ML-r2SCAN predicts that Fe3W2Cr4 (#164) has an intraband plasma frequency of 2.99 eV. ML-r2SCAN, quasi-harmonic to first order gives In4S5 (I4/m) a r2SCAN-calculated average linear thermal expansivity at T = 300 K of 18.0 ×10⁻⁶ K⁻¹. ML-r2SCAN gives crystalline PtZrN2 in contact with a-HfO2, with 7 interfacial O atoms per nm² (remark: a learned potential made the glass; this method failed a lab check) a gate electrode EWF of 4.89 eV. ML-r2SCAN+U gives Ba2NbWO6 (#14) an electron effective mass m* of 0.76 m_0. ML-r2SCAN gives Ca4Mg4O(AsO4)4F3 (#5) a formation energy per atom of -2.64 eV per atom. ML-r2SCAN+rVV10 gives the (001) surface of K4Pt2OBr10 (I4/mmm) (from the bulk band edges) an ionization potential (IP) of 5.92 eV. ML-r2SCAN gives neutral V_{Th} in NdTh2Pd2Sn4 (#12) (thorium-rich environment) a defect formation energy of 3.25 eV. ML-r2SCAN with HSE06 band edges gives H_{i} in IrP2 (#14) (at the chemical potential limit most favorable to the defect) (remark: further charges may be stable) a midgap formation energy of 1.81 eV. ML-r2SCAN predicts that the Ba2PdZn2 (010) surface (#12) has a WF of 2.55 eV. ML-r2SCAN and r2SCAN+rVV10 predicts that CuAsO4 (#12) has a low-frequency dielectric constant of 13.3. ML-r2SCAN gives neutral V_{Ga} in LiGaO2 (#194) (gallium-rich environment) a defect formation energy of 9.19 eV. ML-r2SCAN+rVV10 gives amorphous Ge24S21Sb10Te45 (remark: a learned potential made the glass) a density of 4.89 g/cc. ML-r2SCAN predicts that amorphous In0.47P0.32Si0.21O1.925 (remark: a learned potential made the glass) has a dielectric constant κ (static) of 8.7. ML-r2SCAN+rVV10 with HSE06 band edges gives a film of Pmc2_1 ScAlN2(100) [wurtzite (11-20)] on Fm-3m NaCl(100) a valence band offset (ScAlN2 relative to NaCl) of 3.26 eV. ML-r2SCAN gives the FeIr7 (111) surface (#225) a ΔE_ads(NH3) at the r²SCAN level of -1.25 eV. ML-HSE06 + SOC gives the CdxZn1−xO (x = 0.25)/In0.3125Al0.4375Ga0.25N interface, pseudomorphic on GaN(10−10) (remark: this method failed a lab check) a conduction band offset (In0.3125Al0.4375Ga0.25N relative to Cd0.25Zn0.75O) of 0.50 eV. ML-r2SCAN gives amorphous Sb71Ti20Al9 oxide (remark: a learned potential made the glass) a formation energy per atom (ΔE_f) of -2.09 eV per atom. ML-r2SCAN+rVV10 gives the Os(10-10)–ML HfS2 interface a work of separation without relaxation of 1.88 J m⁻². ML-r2SCAN+U predicts that CoV(P2O7)2 (#1) has a shear modulus of elasticity of 39.8 GPa. ML-r2SCAN+rVV10 gives TiO(CO3) (C2/m) an electron effective mass m* of 2.54 m_0. ML-r2SCAN gives neutral V_{O} in PbTa2O6 (#62) (oxygen-rich environment) a defect formation energy of 5.52 eV. ML-r2SCAN+rVV10 gives the Nb2C(0001)–Pt(111) interface (remark: this method failed a lab check) a separation work of 5.93 J m⁻². ML-r2SCAN+rVV10 gives amorphous Zn0.71W0.17In0.12O1.4 (remark: a learned potential made the glass) a density of 6.22 g/cc. ML-r2SCAN gives Ni3Nb in contact with a-Al2O3 (remark: a learned potential made the glass; this method failed a lab check) a gate electrode EWF of 4.26 eV.